crystal, space group, case, theory, remark, result
MgFeGa(PO4)2Br2, P-1, -, ML-r²SCAN+U, -, effective hole mass 4.7 mₑ
Ti9TaN9, "Fm-3m, no. 225", -, ML-r²SCAN+rVV10, -, bulk modulus K 297 GPa
amorphous Hf0.5P0.36Si0.14O2.18, -, -, ML-r²SCAN+rVV10, a learned potential made the glass, elastic modulus 81 GPa
Mg, Fm-3m, dilute Zn solute, ML-r²SCAN, -, solution enthalpy referenced to the pure solute element 0.01 eV
Pt3Tl deposited on amorphous SiO2, -, -, ML-r²SCAN, a learned potential made the glass, W_sep (unrelaxed) 0.17 J/m^2
amorphous Se0.59Te0.37Ge0.04, -, -, ML-r²SCAN+rVV10, a learned potential made the glass, elastic modulus 15.6 GPa
Sn4In3Te8, "C2/m, no. 12", "indium–tin anti-site defect pair, charge: 0", ML-r²SCAN+rVV10, -, antisite pair formation energy (nearby sites) -0.04 eV
Ga2Sr3As4, "C2/c, no. 15", Ga on the As site, ML-HSE06, further charges may be stable, acceptor ionization energy (0/-) 0.45 eV
NiK3P2N2O5, "C2/c, no. 15", -, ML-r²SCAN, -, effective hole mass 9.2 mₑ
a-SiO2/a-HfO2 (oxide layer: 50% Ce + 50% Lu), -, -, ML-r²SCAN, a learned potential made the glass; this method failed a lab check; the HfO2 is largely crystalline, threshold voltage shift -0.368 V
(211)-oriented GaSi2C4P surface, "I-42m, no. 121", from the bulk band edges, ML-r²SCAN, -, ionization potential 5.88 eV
AgBiO2, R-3m, Bi on Ag's site, ML-HSE06, further charges may be stable, E(+/0) - E_VBM 1.58 eV